Output of a DFT surrogate for materials that may not exist (not simulated directly).

monoclinic Cs₈Tl₆CdSn₆BiAu₂ (space group Pm) by ML-r²SCAN -> hole eff. mass 1.05 m_e
monoclinic CsScP₂S₇ (space group C2) by ML-r2SCAN+rVV10 -> hole eff. mass 2.26 m_e
trigonal Be₃ScN₃ (space group P-31m) by ML-r²SCAN -> hole eff. mass 0.68 m_e
K2CaHBr5 (space group Cmc21) by ML-r2SCAN+rVV10 -> hole eff. mass 3.9 m_e
NaClO2·3H2O (space group P-1) by ML-r2SCAN+rVV10 -> hole eff. mass 9.6 m_e
orthorhombic Er₂(CN₂)NBr (space group Cmmm) by ML-r2SCAN+rVV10 -> hole eff. mass 1.17 m_e
Cs2PrYHf3S10 (space group P-31c) by ML-r2SCAN+rVV10 -> hole eff. mass 1.11 m_e
ZnInGeN3 (space group Cc) by ML-r²SCAN -> hole eff. mass 1.19 m_e
monoclinic CdSb₄Se₇ (space group C2/m) by ML-r2SCAN+rVV10 -> hole eff. mass 0.42 m_e
Y2CoTiO6 (space group P21/c) by ML-r2SCAN+U -> hole eff. mass 7.5 m_e
Ca10In3Sn2I27 (space group P21/c) by ML-r2SCAN+rVV10 -> hole eff. mass 3.21 m_e
Mn3HfO8 (space group R-3m) by ML-r2SCAN+U+rVV10 -> hole eff. mass 4.0 m_e
orthorhombic Mn₃BeZn₁₆O₂₀ (space group I2₁2₁2₁) by ML-r²SCAN -> hole eff. mass 5.9 m_e
monoclinic Na₂PbCl₄ (space group C2/m) by ML-r2SCAN+rVV10 -> hole eff. mass 1.38 m_e
cubic Rb₃InH₆ (space group Fm-3m) by ML-r²SCAN -> hole eff. mass 0.99 m_e
monoclinic NaAcN₂H₂ (space group C2/m) by ML-r²SCAN -> hole eff. mass 1.51 m_e
Si11H11HgN3O8 (space group P-1) by ML-r2SCAN+rVV10 -> hole eff. mass 3.8 m_e
tetragonal Tl₄SeCl₂ (space group I-42d) by ML-r2SCAN+rVV10 -> hole eff. mass 0.72 m_e
Sr9O10 (space group P21) by ML-r²SCAN -> hole eff. mass 4.7 m_e
monoclinic Na₂CrF₅ (space group C2/c) by ML-r2SCAN+U -> hole eff. mass 29.4 m_e
YTeI3(PI3) (space group Cmce) by ML-r2SCAN+rVV10 -> hole eff. mass 1.46 m_e
monoclinic La₃Ti₃O₈Se₂ (space group P2₁/m) by ML-r2SCAN+U -> hole eff. mass 18.8 m_e
SrGaH5 (space group Pnma) by ML-r²SCAN -> hole eff. mass 1.12 m_e
monoclinic C₁₂H₂₄CaCl₂N₆O₇ (space group C2) by ML-r2SCAN+rVV10 -> hole eff. mass 10.3 m_e